Predictions of a model fitted to DFT for materials that may not exist.

| compound | space group | theory | electronic band gap at the r2SCAN+SOC level [eV] |
|---|---|---|---|
| Cd3Ge3SrTe10Zn3 | No. 69 | ML-r²SCAN+SOC | 0.79 |
| C10H8BeBr2N2S2 | No. 15 | ML-r²SCAN+SOC | 2.68 |